Output of a DFT surrogate for possibly hypothetical materials

Crystal, Space group, Case, Method, Remark, Result
BaSnO3/Sr0.5Pb0.5SnO3 on LaScO3(001), -, -, an ML model of a dielectric-dependent hybrid + SOC, this method failed a lab check, conduction band offset ΔEc (positive if lower in BaSnO3) 0.87 eV
Zr3Ga4C6, R-3m, "Ga vacancy (v_Ga) diffusion, path: the easiest", ML-r2SCAN on a learned potential's paths, -, migration energy barrier 1.24 eV
LaGd6In2Si4Ni3, R-3m, "Ni/Si site exchange, charge: 0", ML-r2SCAN meta-GGA, -, energy cost of swapping two nearby atoms 1.19 eV
amorphous Zn18Sb32Se50 (at.%), -, -, ML-r2SCAN+rVV10, a learned potential made the glass, ρ 5.25 g/cm³
(100) Sr2CdO2Br2 surface, C2/m, -, ML-r2SCAN meta-GGA, -, valence band maximum below the vacuum level 6.25 eV
AlMo(PO4)3, R-3, (11-20) surface, ML-r2SCAN meta-GGA, -, valence band maximum below the vacuum level 8.53 eV
Fm-3m Pt(111) on I-42m Cu2ZnGeS4(001), -, -, ML-r2SCAN+rVV10 with HSE06 band edges, this method failed a lab check, Schottky barrier Φn 0.81 eV
Cu2ZnSiTe2S2, C2, "missing Si atom, in the growth limit that most favours this defect", ML-r2SCAN+rVV10 with HSE06 band edges, further charges may be stable, energy of defect formation with the Fermi level at the gap centre 2.50 eV
(001) TiFe2SbSi2 surface, C2/m, -, ML-r2SCAN meta-GGA, -, specific surface energy 0.78 J/m²
AgSb3Te2, P-3m1, -, ML-HSE06 hybrid DFT, -, predicted electronic band gap 0.00 eV
BAs(110)/rhombohedral MoS2(0001) heterojunction, -, -, ML-r2SCAN+rVV10 with HSE06 band edges, -, valence band offset ΔEv (positive if lower in MoS2) 0.19 eV
"amorphous MgO–K2O–SiO2 (88.5 mol% MgO, 4.2 mol% K2O, 7.3 mol% SiO2)", -, -, ML-r2SCAN with HSE06's shift, a learned potential made the glass; this method failed a lab check, predicted Tauc gap energy ET 4.31 eV